Estimated by a model fitted to DFT

At the estimated HSE06 level, substitutional carbon on the oxygen sublattice next to yttrium in place of one silicon atom in low quartz (SiO2) shows a binding energy of the complex formed via C_O(0) + Y_Si(-1) → C_O–Y_Si(-1) of 0.04 eV.

At the ML-predicted HSE06 level, the 1NN complex of Mg at a site normally held by Sc with an extra Fe atom between lattice sites in cubic Sc2O3 (Ia-3) shows a binding energy with pair and constituents neutral of 4.02 eV.

At the estimated r2SCAN level, Fe in interstitial configuration with charge +3 in SnO (tetragonal) shows a migration barrier of 0.67 eV.

According to ML-estimated HSE06, the Al-on-Zr substitution immediately neighbouring Be at a site normally held by Zr in monoclinic ZrO2 has a binding energy (positive if they attract) (Al_Zr(0) + Be_Zr(0) → Al_Zr–Be_Zr(0)) of 1.41 eV.

According to surrogate HSE06, the Cu_In-Cu_i pair in bixbyite In2O3 (remark: shallow levels aren't counted) has an energy of the +1/0 transition above the valence band top of 1.62 eV.

According to surrogate HSE06, the Be_La-S_O pair in hexagonal La2O3 (P-3m1) has a binding energy (positive if they attract) (between neutral defects) of 1.92 eV.

At the ML-predicted HSE06 level, a complex of N at an O site and interstitial Cu in anatase TiO2 (I41/amd) shows a neutral-state association energy of 2.41 eV.

At the ML-HSE06 level, an empty Ga lattice site in the first coordination shell of the Ga monovacancy in wurtzite GaN shows a binding energy of the -2 complex of 0.76 eV.

At the ML-HSE06 level, the F_O-N_i pair in α-Al2O3 (remark: shallow levels aren't counted) shows a transition level above valence band (+3/+2) of 1.09 eV.

According to ML-r2SCAN, Sn on interstitial sites in charge state +4 in zinc-blende GaP has a long-range migration barrier of 1.97 eV.

According to surrogate r2SCAN, Zn_i with charge +2 in Si3N4 (P63/m) (β-phase) has a migration barrier of 0.04 eV.

At the surrogate r2SCAN level, interstitially diffusing S with charge -2 in GeO2 (α-quartz) shows a migration enthalpy of 0.53 eV.